ML estimates for real and hypothetical materials

## LiFeBr4 in I-4
ML-r2SCAN+U+rVV10 results
electron effective mass for density of states calculations: 17.5 m_0

## CaPtCl4 in C2/m
ML-r2SCAN+rVV10 results
electron effective mass for density of states calculations: 2.9 m_0

## C12H14LiN4O4 in P21
ML-r2SCAN+rVV10 results
electron effective mass for density of states calculations: 10.5 m_0

## Mn3AlAs3 in C2221
ML-r²SCAN results
electron effective mass for density of states calculations: 1.84 m_0

## C7H13MoN6 in P21/m
ML-r2SCAN+rVV10 results
electron effective mass for density of states calculations: 8.8 m_0

## Rb3Ca2InO6 in C2/m
ML-r²SCAN results
electron effective mass for density of states calculations: 2.7 m_0

## BaMnFe3F13 in C2/m
ML-r2SCAN+U results
electron effective mass for density of states calculations: 16.7 m_0

## TiMn3Sn2(PO4)6 in P1
ML-r2SCAN+U results
electron effective mass for density of states calculations: 5.8 m_0

## RbThF5 in I41/a
ML-r²SCAN results
electron effective mass for density of states calculations: 24.0 m_0

## PtI4 in P4/nbm
ML-r2SCAN+rVV10 results
electron effective mass for density of states calculations: 1.62 m_0

## RbSb4F13 in I-4
ML-r²SCAN results
electron effective mass for density of states calculations: 2.9 m_0

## NaRhS4O14 in P21/c
ML-r²SCAN results
electron effective mass for density of states calculations: 15.9 m_0

## NbAsO4 in Pna21
ML-r²SCAN results
electron effective mass for density of states calculations: 5.9 m_0

## TlHgBiTe3 in C2/m
ML-r2SCAN+rVV10 results
electron effective mass for density of states calculations: 0.37 m_0

## KVF6 in C2/m
ML-r²SCAN results
electron effective mass for density of states calculations: 21.4 m_0

## GePdO4 in C2/m
ML-r2SCAN+U+rVV10 results
electron effective mass for density of states calculations: 2.19 m_0

## N14H32Al2NiO18 in P-1
ML-r2SCAN+rVV10 results
electron effective mass for density of states calculations: 11.9 m_0

## Tl2BrCl3O in Amm2
ML-r2SCAN+rVV10 results
electron effective mass for density of states calculations: 0.39 m_0

## Sr3Sc2CrO9 in P213
ML-r2SCAN+U results
electron effective mass for density of states calculations: 10.8 m_0

## Li3YSb2 in P-3m1
ML-r²SCAN results
electron effective mass for density of states calculations: 0.78 m_0

## FrCr5Ni3As3S11 in P-1
ML-r²SCAN results
electron effective mass for density of states calculations: 4.3 m_0

## Cs2TlLaF8 in Cmm2
ML-r²SCAN results
electron effective mass for density of states calculations: 1.00 m_0

## Ag2SiGeS4 in Ama2
ML-r²SCAN results
electron effective mass for density of states calculations: 1.31 m_0

## MgBe8Zn3Se2S10 in P-4m2
ML-r²SCAN results
electron effective mass for density of states calculations: 0.59 m_0